ML-r²SCAN+rVV10 with HSE06 band edges gives substitutional Fe on the Cd site in Ag<sub>2</sub>CdSiTe<sub>2</sub>S<sub>2</sub> (space group #5) (at the allowed chemical potentials that minimize its formation energy) (remark: further charges may be stable) a formation energy with the Fermi level at midgap of 0.40 eV.
ML-r²SCAN with HSE06's shift predicts that amorphous Al68Fe32 oxynitride with 46% N (remark: a learned potential made the glass; this method failed a lab check) has an estimated optical gap E<sub>opt</sub> from Tauc extrapolation of 3.52 eV.
ML-HSE06 + spin-orbit coupling predicts that the InGaAs (In content 50%)/In<sub>0.25</sub>Ga<sub>0.75</sub>As<sub>0.75</sub>Sb<sub>0.25</sub> heterojunction, coherently strained to (110)-oriented GaSb (remark: this method failed a lab check) has a VBO (In<sub>0.5</sub>Ga<sub>0.5</sub>As relative to In<sub>0.25</sub>Ga<sub>0.75</sub>As<sub>0.75</sub>Sb<sub>0.25</sub>) of -0.21 eV.
ML-DFT (r2SCAN) predicts that amorphous Al<sub>0.52</sub>Si<sub>0.45</sub>Y<sub>0.03</sub>O<sub>x</sub> (remark: a learned potential made the glass) has an ε(0) of 6.23.
ML-DFT (r2SCAN) predicts that ZnAl<sub>14</sub>P<sub>16</sub> (space group #121) has a bulk modulus B of 87 GPa.
ML-hybrid DFT (HSE06) predicts that WN<sub>2</sub>(0001) surface (space group #187) (from the bulk band edges) has an ionisation energy of 7.53 eV.
ML-r²SCAN+U predicts that the neutral O vacancy in Cd<sub>2</sub>CoSbO<sub>6</sub> (space group #161) (oxygen chemical potential at its upper limit) has a defect formation enthalpy ΔH<sub>f</sub> of 3.07 eV.
ML-r²SCAN with hybrid band edges gives amorphous Zn0.8Si0.2O1.2 on InP (remark: a learned potential made the glass; this method failed a lab check) a CBO (Zn<sub>0.8</sub>Si<sub>0.2</sub>O<sub>1.2</sub> relative to InP) of 0.91 eV.
ML-r²SCAN+rVV10 gives amorphous Al–Hf–N–O (40 at.% Al, 38 at.% Hf, 11 at.% N and 11 at.% O, 2.413 g/cc) (remark: a learned potential made the glass) an energy of formation from the elements of -1.01 eV/atom.
ML-DFT (r2SCAN) gives YPd<sub>2</sub>(20-21) surface (space group #191) a surface energy per unit area of 1.27 J/m².
ML-DFT (r2SCAN) predicts that BaAg<sub>2</sub>VSeS<sub>3</sub>(1 1 -4) surface (space group #1) has a surface energy per unit area of 0.32 J/m².
ML-r²SCAN+rVV10 predicts that Ca<sub>6</sub>SiBi<sub>2</sub>(10-12) surface (space group #189) has a surface energy per unit area of 0.71 J/m².
an ML model of a dielectric-dependent hybrid + spin-orbit coupling gives the β-(Al<sub>0.75</sub>In<sub>0.25</sub>)<sub>2</sub>O<sub>3</sub>/β-Al<sub>0.5</sub>In<sub>0.25</sub>Ga<sub>1.25</sub>O<sub>3</sub> heterojunction, coherently strained to (001)-oriented β-Al<sub>0.75</sub>Ga<sub>1.25</sub>O<sub>3</sub> (remark: this method failed a lab check) a VBO (β-Al<sub>1.5</sub>In<sub>0.5</sub>O<sub>3</sub> relative to β-Al<sub>0.5</sub>In<sub>0.25</sub>Ga<sub>1.25</sub>O<sub>3</sub>) of -0.29 eV.
ML-DFT-PBEsol gives CuZn<sub>4</sub> (space group #87) a bulk resistivity at room temperature of 4.48 μΩ-cm.
ML-HSE06 + spin-orbit coupling predicts that the gallium antimonide/AlGaSb (Al content 43.75%) heterojunction, coherently strained to (001)-oriented GaAs<sub>0.375</sub>Sb<sub>0.625</sub> (remark: this method failed a lab check) has a VBO (GaSb relative to Al<sub>0.4375</sub>Ga<sub>0.5625</sub>Sb) of 0.19 eV.
ML-r²SCAN+rVV10 gives bilayer ZrNI (remark: this method failed a lab check) a separation energy per unit area of 0.261 J/m².